Machine-learning estimates, not calculations

Calculations on an extra, interstitial Cr atom beside substitutional Al on the Ca sublattice in fluorite CaF2 with estimated HSE06 yield an energy gain upon Al_Ca(+1) + Cr_i(+2) → Al_Ca–Cr_i(+3) of -0.14 eV.